{"formula": "Zr₁₆ZnNi₄Bi₃", "sg": "C2/m", "xc": "ML-r²SCAN", "plasma frequency [eV]": 2.01}
{"formula": "La₅IrPb₃", "sg": "P6₃/mcm", "xc": "ML-r²SCAN", "predicted band gap [eV]": 0.00}
{"formula": "Ca2NbN3", "sg": "Cmce", "xc": "ML-r²SCAN", "mean electron mass [m_e]": 0.73}
{"formula": "VB4Os", "sg": "Aem2", "xc": "ML-r²SCAN", "bulk modulus [GPa]": 313}
{"formula": "Co(0001) on TiSi2(111) (C49 structure)", "xc": "ML-r2SCAN+rVV10", "remark": "this method failed a lab check", "work of separation [J/m²]": 3.62}
{"formula": "C₁₃H₁₅NO₅S(001) surface", "sg": "P-1", "xc": "ML-r²SCAN", "surface energy [J/m2]": 0.07}
{"formula": "AgEr₂AsTe₂", "sg": "R-3m", "xc": "ML-r2SCAN+rVV10, quasi-harmonic to first order", "mean linear thermal expansion at 300 K by r2SCAN [10⁻⁶/K]": 14.1}
{"formula": "Ru", "sg": "P63/mmc", "case": "dilute Au solute", "xc": "ML-r²SCAN", "heat of solution from its element [eV]": 1.45}
{"formula": "SrZn₅Sb₂C₂N₁₀", "sg": "P-1", "xc": "ML-r²SCAN", "hole mass [m_e]": 1.93}
{"formula": "BSbO₄", "sg": "Pnna", "xc": "ML-r2SCAN+rVV10", "energy of formation [eV/atom]": -1.92}
{"formula": "Mg₅Se₄S", "sg": "Immm", "xc": "ML-r²SCAN", "remark": "without LO-TO splitting", "top optical phonon [cm-1]": 307}
{"formula": "Ba₁₀CuAuS₂N₃", "sg": "P4/nmm", "xc": "ML-r2SCAN+rVV10", "shear modulus [GPa]": 15.8}